A fitted model's guesses for possibly hypothetical materials (not first-principles results).

K4Sb2O7 [C2/c]
functional: ML-r2SCAN with spin–orbit coupling
valence-band linear Rashba/Dresselhaus spin-splitting coefficient: 0.0000 eV Å

Na2IrMgH6 [P-3m1]
functional: ML-r2SCAN with spin–orbit coupling
valence-band linear Rashba/Dresselhaus spin-splitting coefficient: 0.0000 eV Å

C10H6NaTiO2 [P-1]
functional: ML-r2SCAN+rVV10
cohesive energy of the solid: 5.54 eV per atom

LaMgPaO6 [P4_2nm]
functional: ML-r2SCAN+U
amorphous limit of the lattice thermal conductivity: 1.01 W/(m K)

Ti2NbCa [P-3m1]
functional: ML-r2SCAN
DOS at the Fermi level: 0.94 per eV per atom

Mn2PtO6 [P-31m]
functional: ML-r2SCAN+U+rVV10
phonon contribution to the Helmholtz free energy (T = 100 K): 79.2 meV/atom

RaBe(PO4)F [Cc]
functional: ML-r2SCAN shifted to the HSE06 gap
direct optical absorption onset E_onset at 10 μm⁻¹: 9.14 eV

ZrNbC2 [R-3m]
functional: ML-r2SCAN
phonon contribution to the Helmholtz free energy (T = 50 K): 70.4 meV/atom

Ta4MoSn2Si [I4/mcm]
functional: ML-r2SCAN
reflectance (λ = 550 nm): 53.4 %

SrBrCl [Pna2_1]
functional: ML-r2SCAN+rVV10 and r2SCAN
highest polar longitudinal optical phonon frequency: 229 1/cm

CuAgAuGa [F-43m]
functional: ML-r2SCAN
Fermi-level density of states: 0.256 per eV per atom

CaTiO2(OH)2 [P2_1/c]
functional: ML-r2SCAN+rVV10
Young modulus: 106 GPa

Rb2NbSe3 [P-1]
functional: ML-r2SCAN shifted to the HSE06 gap
direct contribution to the absorption coefficient at 589 nm: 0.3 per μm

Ba2Mg8Mn4ZnSn36 [P-42m]
functional: ML-r2SCAN
Curie-Weiss temperature θ_CW: -63 K

CsRb3P4Se12 [R3]
functional: ML-r2SCAN+rVV10 and r2SCAN
maximum e_31,f of a clamped film: 0.169 C m⁻²

FeB4Rh4 [I4/mmm]
functional: ML-r2SCAN
stiffness matrix element C11: 425 GPa

Dy4MnSe7 [Cm]
functional: ML-r2SCAN+rVV10
hole DOS effective mass: 1.30 m0

NaPdGaO4 [Imma]
functional: ML-r2SCAN with spin–orbit coupling
valence-band linear Rashba/Dresselhaus spin-splitting coefficient: 0.0000 eV Å

Mg2Sc2TaGa2Pt [Imm2]
functional: ML-r2SCAN
C_abs/V of a small sphere in water (400–700 nm): 15.0 μm²/μm³

amorphous Se53Ge24Te23
functional: ML-r2SCAN+rVV10
remark: a learned potential made the glass
mean bond length: 2.463 Å

Ge2ON2(110) [Cmc2_1] deposited on MgGeN2(010) [Pna2_1]
functional: ML-r2SCAN+rVV10 with HSE06 band edges
conduction band offset E_c(Ge2ON2) − E_c(MgGeN2): -0.49 eV

Ca2TiIr4Ge3 [P-4m2]
functional: ML-r2SCAN
stiffness matrix element C13: 118 GPa

Mg4Ge4P7N [Amm2], at 300 K
functional: ML-r2SCAN
90% thermal conductivity accumulation frequency: 144 1/cm

LuSbO4 [I4_1/amd]
functional: ML-r2SCAN
electron polaron binding energy E_p: 107 meV